Calculated results with some random noise added

* 4H-SiC, diffusion of interstitial vanadium, +2 charge state, unpaired electrons: 3: approximate DFT (r2SCAN) migration energy barrier E_m parallel to the (0 0 1) plane 3.32 eV
* monoclinic HfO2 (P21/c), extra, interstitial O atom next to an O atom at an interstitial site: approximate HSE06 (remark: O_i–O_i(0) is lower with its parts further apart) 0/-2 level relative to the VBM 2.04 eV
* diamond cubic Si (Fd-3m), interstitial C: approximate HSE06 distance of the +1/0 level below the conduction band 1.04 eV
* tetragonal GeO2, nearest-neighbour pair of the O monovacancy and a vacancy on the O sublattice: approximate HSE06 (remark: v_O–v_O(+4) may not be converged) binding energy (positive if they attract) (v_O(+2) + v_O(+2) → v_O–v_O(+4)) -0.38 eV
* tetragonal SrTiO3, F on O's site next to a vacancy of Ti: approximate HSE06 (remark: sensitive to the host's soft mode; the perfect host can distort, which the reference lacks; the host may rearrange around F_O–v_Ti(+1); F_O–v_Ti can rearrange into a lower defect) +1/-3 thermodynamic level (from VBM) 1.27 eV
* wurtzite BeO, F on O's site next to a vacancy of O: approximate HSE06 (remark: F_O–v_O(-2) has rearranged away from the named sites) -1/-2 level relative to the VBM 8.71 eV
* bixbyite Sc2O3, complex of magnesium substituting for scandium and silicon replacing a scandium atom: approximate HSE06 0/-2 level, VBM-referenced 6.24 eV
* Pt (Fm-3m), substitutional Ag on the Pt sublattice diffusing with a Pt vacancy, fcc: approximate r2SCAN migration enthalpy (in all three dimensions) 0.93 eV
* α-quartz SiO2, sulfur on the oxygen site paired with substitutional zirconium on the silicon sublattice: approximate HSE06 (remark: S_O–Zr_Si(+3) may not be converged; S_O(+2) may not be converged; the host may rearrange around S_O(+2)) binding energy associated with S_O(+2) + Zr_Si(0) + h⁺ → S_O–Zr_Si(+3) 2.43 eV
* B3 AlAs, Be at an Al site paired with a H interstitial: approximate HSE06 (remark: Be_Al–H_i(-2) is lower with its parts further apart) fixed-charge binding energy for Be_Al(-1) + H_i(-1) → Be_Al–H_i(-2) -0.48 eV
* TiO2, diffusing K interstitials carrying total charge +1, rutile: approximate r2SCAN activation energy for migration (along [0 0 1]) 2.18 eV
* germanium, interstitial O atom with the B-on-Ge substitution as its nearest neighbour: approximate HSE06 binding energy of the neutral pair 0.89 eV
* monoclinic ZrO2, first-neighbour pair formed by substitutional Al on the Zr site and F substituting for O: approximate HSE06 fixed-charge binding energy for Al_Zr(-1) + F_O(+1) → Al_Zr–F_O(0) 0.52 eV
* θ-Al2O3, first-neighbour pair formed by one Hf atom in place of a host Al atom and F substituting for O: approximate HSE06 binding energy evaluated at the valence band's top -0.38 eV
* wurtzite AlN, substitutional Zr on the Al sublattice beside substitutional Ge on the Al sublattice: approximate HSE06 neutral-state association energy 1.55 eV
* wurtzite GaN (P63mc), N vacancy directly beside a single B atom replacing Ga: approximate HSE06 neutral-state association energy 0.63 eV